{"formula": "rhombohedral Cr₂Sb₂O₁₁", "sg": "R3̄m", "xc": "ML-r²SCAN+SOC", "spin-splitting parameter α of the valence band [eV Å]": 0.0000}
{"formula": "monoclinic C₇H₆O₂S₅", "sg": "P2₁", "xc": "ML-r²SCAN+SOC", "spin-splitting parameter α of the valence band [eV Å]": 0.0709}
{"formula": "rhombohedral CsTl(BH₄)₂", "sg": "R3̄m", "xc": "ML-r²SCAN+SOC", "spin-splitting parameter α of the valence band [eV Å]": 0.0000}
{"formula": "Ta2O5", "sg": "Cmcm", "xc": "ML-r²SCAN+SOC", "spin-splitting parameter α of the valence band [eV Å]": 0.0000}
{"formula": "orthorhombic La₃ZnGaS₇", "sg": "P2₁2₁2₁", "xc": "ML-r²SCAN+SOC", "spin-splitting parameter α of the valence band [eV Å]": 0.1132}
{"formula": "cubic K₂GeUO₆", "sg": "Fm3̄m", "xc": "ML-r²SCAN+SOC", "spin-splitting parameter α of the valence band [eV Å]": 0.0000}
{"formula": "trigonal BaTeZrO₆", "sg": "P3̄1c", "xc": "ML-r²SCAN+SOC", "spin-splitting parameter α of the valence band [eV Å]": 0.0000}
{"formula": "orthorhombic Cr₃AgSb₄TeSeO₁₂", "sg": "Pbcm", "xc": "ML-r²SCAN+SOC", "spin-splitting parameter α of the valence band [eV Å]": 0.0000}
{"formula": "monoclinic Ba₃Mg₂Si₂N₆", "sg": "C2/c", "xc": "ML-r²SCAN+SOC", "spin-splitting parameter α of the valence band [eV Å]": 0.0000}
{"formula": "Pb2Pt3O8", "sg": "C2/m", "xc": "ML-r²SCAN+SOC", "spin-splitting parameter α of the valence band [eV Å]": 0.0000}
{"formula": "Li5Hf3Fe4F27", "sg": "C2/c", "xc": "ML-r²SCAN+SOC", "spin-splitting parameter α of the valence band [eV Å]": 0.0000}
{"formula": "K2W3O9(SiO3)", "sg": "P21/c", "xc": "ML-r²SCAN+SOC", "spin-splitting parameter α of the valence band [eV Å]": 0.0000}
{"formula": "LiK2AlO3", "sg": "Cmcm", "xc": "ML-r²SCAN+SOC", "spin-splitting parameter α of the valence band [eV Å]": 0.0000}
{"formula": "Ca2TiO4", "sg": "P4122", "xc": "ML-r²SCAN+SOC", "spin-splitting parameter α of the valence band [eV Å]": 0.0489}
{"formula": "triclinic B₁₂H₂₄CoO₂", "sg": "P1̄", "xc": "ML-r²SCAN+SOC", "spin-splitting parameter α of the valence band [eV Å]": 0.0000}
{"formula": "orthorhombic Rb₂PtS₂", "sg": "Immm", "xc": "ML-r²SCAN+SOC", "spin-splitting parameter α of the valence band [eV Å]": 0.0000}